{"formula": "BaMo4H3C7", "sg": "P-6m2", "xc": "ML-r2SCAN", "electrical resistivity at 300 K [uOhm cm]": 44.0}
{"formula": "hexagonal Ir2SnTi", "sg": "P-6", "xc": "ML-r2SCAN", "electrical resistivity at 300 K [uOhm cm]": 51}
{"formula": "monoclinic Mg2Pd5Cd", "sg": "P21/m", "xc": "ML-r2SCAN", "electrical resistivity at 300 K [uOhm cm]": 6.1}
{"formula": "orthorhombic Y6Pt2Zn", "sg": "Immm", "xc": "ML-r2SCAN", "electrical resistivity at 300 K [uOhm cm]": 219}
{"formula": "cubic NbMn2", "sg": "Fd-3m", "xc": "ML-r2SCAN", "electrical resistivity at 300 K [uOhm cm]": 108}
{"formula": "MgNi3In2", "sg": "P6/mmm", "xc": "ML-r2SCAN", "electrical resistivity at 300 K [uOhm cm]": 10.7}
{"formula": "monoclinic Lu3C2", "sg": "C2/m", "xc": "ML-PBEsol", "electrical resistivity at 300 K [uOhm cm]": 58}
{"formula": "tetragonal Zr2WIn", "sg": "P4/mmm", "xc": "ML-PBEsol", "electrical resistivity at 300 K [uOhm cm]": 26.1}
{"formula": "tetragonal VCr3Rh12", "sg": "P4/mmm", "xc": "ML-PBEsol + SOC", "electrical resistivity at 300 K [uOhm cm]": 17.2}
{"formula": "Mn4V3Fe2Rh11", "sg": "P42/nnm", "xc": "ML-r2SCAN", "electrical resistivity at 300 K [uOhm cm]": 28.3}
{"formula": "Ca7Mg2Al21Si4Pt16", "sg": "Cm", "xc": "ML-r2SCAN", "electrical resistivity at 300 K [uOhm cm]": 26.1}
{"formula": "Ti3Al5CuIr4", "sg": "P-43m", "xc": "ML-r2SCAN", "electrical resistivity at 300 K [uOhm cm]": 67}
{"formula": "Ti5Zn3N8", "sg": "R32", "xc": "ML-r2SCAN", "electrical resistivity at 300 K [uOhm cm]": 66}
{"formula": "tetragonal Ti4CoPd", "sg": "P4/mmm", "xc": "ML-r2SCAN", "electrical resistivity at 300 K [uOhm cm]": 22.0}
{"formula": "tetragonal VPd7", "sg": "I4/mmm", "xc": "ML-PBEsol", "electrical resistivity at 300 K [uOhm cm]": 23.9}
{"formula": "orthorhombic LaRuHf", "sg": "Pnma", "xc": "ML-r2SCAN", "electrical resistivity at 300 K [uOhm cm]": 105}